Rb2NaTeSe2Cl in #38 by ML-r2SCAN+rVV10 -> shear modulus 8.5 GPa
Hf3CuBe5 in P-62m by ML-r2SCAN meta-GGA -> shear modulus 92 GPa
Mn9AlV6Co3W2 in P-4m2 by ML-r2SCAN meta-GGA -> shear modulus 91 GPa
Zr4MnC5 in I422 by ML-r2SCAN meta-GGA -> shear modulus 163 GPa
TiCoCuGa intermetallic in #216 by ML-r2SCAN meta-GGA -> shear modulus 71 GPa
platinum molybdenum selenide PtMoSe4 in #82 by ML-r2SCAN+U -> shear modulus 13.9 GPa
AlBO3 in #9 by ML-r2SCAN+U -> shear modulus 84 GPa
NaPt2Al in Cmcm by ML-r2SCAN meta-GGA -> shear modulus 33.3 GPa
Y3ScMg2 in P4/mmm by ML-r2SCAN meta-GGA -> shear modulus 25.2 GPa
Rb4PbTiO6 in Amm2 by ML-r2SCAN+U+rVV10 -> shear modulus 19.7 GPa
chromium iridium carbide Cr2Ir2C in #166 by ML-r2SCAN meta-GGA -> shear modulus 187 GPa
TaSnPd2 intermetallic in #194 by ML-r2SCAN+rVV10 -> shear modulus 50 GPa
K2Al3Ga2FeSn4 in #2 by ML-r2SCAN meta-GGA -> shear modulus 20.0 GPa
SrPt6Al2 in P4/mmm by ML-r2SCAN meta-GGA -> shear modulus 63 GPa
NdMg4TaW6O20 in C2221 by ML-r2SCAN meta-GGA -> shear modulus 88 GPa
SnAg2GeSeS3 in #1 by ML-r2SCAN+rVV10 -> shear modulus 13.1 GPa
RbLi2Au4 intermetallic in #123 by ML-r2SCAN meta-GGA -> shear modulus 17.5 GPa
Mo7Tc in Im-3m by ML-r2SCAN meta-GGA -> shear modulus 128 GPa
Sc2Os3Sn intermetallic in #149 by ML-r2SCAN meta-GGA -> shear modulus 79 GPa
Sr2CuIn3 intermetallic in #8 by ML-r2SCAN+rVV10 -> shear modulus 25.4 GPa
C15H15N5O4 in Pmn21 by ML-r2SCAN+rVV10 -> shear modulus 6.0 GPa
calcium niobium tungsten carbide Ca2NbWC4 in #59 by ML-r2SCAN meta-GGA -> shear modulus 79 GPa
ZnCo2O4 in P2/m by ML-r2SCAN+rVV10 -> shear modulus 76 GPa
Y5Ti5Ag2Rh6 intermetallic in #99 by ML-r2SCAN meta-GGA -> shear modulus 42.0 GPa
tin nitride SnN in #160 by ML-r2SCAN+rVV10 -> shear modulus 40.7 GPa
BaIrPdZn in R3m by ML-r2SCAN meta-GGA -> shear modulus 26.3 GPa
La3YBi2Au2 in P4/mmm by ML-r2SCAN+rVV10 -> shear modulus 26.3 GPa
barium copper rhenium oxide Ba4Cu3ReO12 in #25 by ML-r2SCAN+U -> shear modulus 38.5 GPa
strontium magnesium fluoride SrMgF4 in #63 by ML-r2SCAN meta-GGA -> shear modulus 32.0 GPa
Zn9PbC12N2 in #129 by ML-r2SCAN meta-GGA -> shear modulus 55 GPa
Li5Mg2Cd2SnSbSe6 in #2 by ML-r2SCAN+rVV10 -> shear modulus 18.5 GPa
Ba7InSb2O2 in #139 by ML-r2SCAN+rVV10 -> shear modulus 21.9 GPa